Q: What does ML-r²SCAN with HSE06's shift give for amorphous Zr66Ba19Hf15 oxide (remark: a learned potential made the glass; this method failed a lab check)?
A: The estimated Tauc gap is 5.25 eV.

Task: estimate the ML-r²SCAN with HSE06's shift result for a-Ge16Te53Se31 (remark: a learned potential made the glass; this method failed a lab check).
Answer: estimated Tauc gap 0.85 eV

Q: What does ML-r²SCAN with HSE06's shift give for a-Si0.9Ca0.1O1.761N0.093 (remark: a learned potential made the glass; this method failed a lab check)?
A: The estimated Tauc gap is 6.64 eV.

Q: What does ML-r²SCAN with HSE06's shift give for a-B0.46Si0.4Y0.14O0.832N0.578 (remark: a learned potential made the glass; this method failed a lab check)?
A: The estimated Tauc gap is 4.88 eV.

Q: What does ML-r²SCAN with HSE06's shift give for a-(GeO2)0.675(Y2O3)0.185(La2O3)0.139 (remark: a learned potential made the glass; this method failed a lab check)?
A: The estimated Tauc gap is 5.06 eV.

Q: What does ML-r²SCAN with HSE06's shift give for amorphous Cr oxynitride with 31% N (remark: a learned potential made the glass; this method failed a lab check)?
A: The estimated Tauc gap is 3.19 eV.

Q: What does ML-r²SCAN with HSE06's shift give for a-In25Ge17As7Se51 (remark: a learned potential made the glass; this method failed a lab check)?
A: The estimated Tauc gap is 1.08 eV.

Q: What does ML-r²SCAN with HSE06's shift give for amorphous Ti37Ta24Te23Bi16 oxide (remark: a learned potential made the glass; this method failed a lab check)?
A: The estimated Tauc gap is 3.86 eV.